Formula  Symmetry  Functional  Volume [Å³ per atom]
Ba2ScSn3  Cm  ML-DFT (r2SCAN)  34.3